Calculated results with some random noise added

With approximate HSE06, we obtain for the C_Ga substitutional defect as a nearest neighbour of the C-on-Ga substitution in alpha-GaN a ε(0/-1) − E_V of 2.65 eV.